# Properties predicted by machine learning for possibly hypothetical materials (not simulated directly)

| Crystal | Symmetry | Theory | Magnitude of the hydrostatic piezoelectric coefficient dh [pC/N] |
|---|---|---|---|
| ordered MgTe₀.₇₅S₀.₂₅ | R3m | ML-r2SCAN+rVV10 and r2SCAN | 0.44 |